Machine-learning estimates, not calculations

orthorhombic Mo2C(101) with a hexagonal Pm(0001) overlayer by ML-estimated r²SCAN+rVV10 -> work of separation per unit area 3.7 J m⁻²
Pt(111)/TiO2(001) (brookite structure) interface by ML-estimated r²SCAN+rVV10 (remark: this method failed a lab check: a work of adhesion's change between two substrates) -> interface separation energy 1.2 J m⁻²
cubic TmAu(110) with a fcc Cu(100) overlayer by ML-estimated r²SCAN+rVV10 -> work of separation per unit area 2.8 J m⁻²
rhombohedral SrNiF6(11-20) with a hexagonal CdS(10-10) overlayer by ML-estimated r²SCAN+rVV10 -> work of separation per unit area 0.6 J m⁻²
rock-salt KH(100) with a fcc Pt(100) overlayer by ML-estimated r²SCAN+rVV10 (remark: this method failed a lab check: work of separation) -> work of separation per unit area 1.8 J m⁻²
hexagonal BaAgP(10-10) with a cubic LaMg2(100) overlayer by ML-estimated r²SCAN+rVV10 (remark: this method failed a lab check: work of separation) -> work of separation per unit area 1.5 J m⁻²
monoclinic TiS3(001) with an A15 Nb3Au(100) overlayer by ML-estimated r²SCAN+rVV10 (remark: this method failed a lab check: work of separation) -> work of separation per unit area 2.5 J m⁻²
trigonal Sb2Te(0001) with a hexagonal NiSb(0001) overlayer by ML-estimated r²SCAN+rVV10 -> work of separation per unit area 1.7 J m⁻²
Be(0001) on Al-ended Ti2AlN(0001) (211 MAX structure) by ML-estimated r²SCAN+rVV10 (remark: this method has passed no lab check, and failed one on pairs that react) -> interface separation energy 2.5 J m⁻²
tetragonal ZnGa2S4(100) with a tetragonal ZnGa2Se4(100) overlayer by ML-estimated r²SCAN+rVV10 -> work of separation per unit area 1.5 J m⁻²
Rh(001)/TaC(001) (rock salt structure) interface by ML-estimated r²SCAN+rVV10 (remark: this method has passed no lab check, and failed one on pairs that react) -> interface separation energy 4.1 J m⁻²
Fm-3m Al(100) on Cmcm YGe(010) by ML-estimated r²SCAN+rVV10 -> work of separation per unit area 1.9 J m⁻²
P-6m2 LiPd(10-10) on P63/mmc InGaO3(11-20) by ML-estimated r²SCAN+rVV10 (remark: this method failed a lab check: work of separation) -> work of separation per unit area 2.1 J m⁻²
Hf(0001)/NaTaO3(001) (orthorhombic perovskite structure) interface by ML-estimated r²SCAN+rVV10 (remark: this method failed a lab check: a work of adhesion's change between two substrates) -> interface separation energy 2.4 J m⁻²
Al(111)/HfO2(100) (polar orthorhombic hafnia structure) interface by ML-estimated r²SCAN+rVV10 (remark: this method failed a lab check: a work of adhesion's change between two substrates) -> interface separation energy 1.2 J m⁻²
tetragonal Zr3Te(101) with a hexagonal Mg(0001) overlayer by ML-estimated r²SCAN+rVV10 -> work of separation per unit area 1.6 J m⁻²